# A fitted model's guesses for possibly hypothetical materials

ML-DFT-r2SCAN run on Pt5Sn in C2/m finished: heat of formation = -0.23 eV atom⁻¹
ML-DFT-r2SCAN run on monoclinic Ta₃NbIr in C2/m finished: heat of formation = -0.34 eV atom⁻¹
ML-DFT-r2SCAN run on cubic CaZn₃O₄ in Pm-3n finished: heat of formation = -1.92 eV atom⁻¹
ML-DFT-r2SCAN run on cubic Zr₃Pd₄Sb₄ in P-43m finished: heat of formation = -0.84 eV atom⁻¹
ML-DFT-HSE06 run on monoclinic Cu₃Be₂Se₅ in C2 finished: heat of formation = -0.48 eV atom⁻¹
ML-optB86b-vdW run on TaNi9Sn2 in P4/mmm finished: heat of formation = -0.26 eV atom⁻¹
ML-vdW-DF-cx run on orthorhombic SiB₂TeS₃ in Pnna finished: heat of formation = -0.30 eV atom⁻¹
ML-DFT-r2SCAN run on orthorhombic Sr₉GaRhO₇ in Pmmm finished: heat of formation = -2.33 eV atom⁻¹
ML-DFT-r2SCAN run on monoclinic Cs₂LiHoO₃ in P2₁/m finished: heat of formation = -2.33 eV atom⁻¹
ML-r²SCAN+rVV10 run on orthorhombic Zr₅BeSb₂ in Pnma finished: heat of formation = -0.65 eV atom⁻¹
ML-DFT-r2SCAN run on orthorhombic Y₃WB₇ in Cmcm finished: heat of formation = -0.63 eV atom⁻¹
ML-DFT-r2SCAN run on NiH2 in Fm-3m finished: heat of formation = 0.05 eV atom⁻¹
ML-DFT-r2SCAN run on La5Al12 in Pmmm finished: heat of formation = -0.47 eV atom⁻¹
ML-DFT-r2SCAN run on tetragonal LaBi₂O₄I in P4/mmm finished: heat of formation = -2.08 eV atom⁻¹
ML-DFT-HSE06 run on tetragonal CuMnO₂ in I4₁/amd finished: heat of formation = -1.36 eV atom⁻¹
ML-DFT-r2SCAN run on Co7Cu4N2O15 in C2/m finished: heat of formation = -0.88 eV atom⁻¹